Neural-network predictions for known or invented materials:

AlGaSb$_{2}$ (001) covered by PdSb
functional: ML-r2SCAN meta-GGA
specific interface energy γ$_{i}$: 0.5 J m-2

Ru2Si on Cd2SeTe(110)
functional: ML-r2SCAN meta-GGA
specific interface energy γ$_{i}$: 1.3 J m-2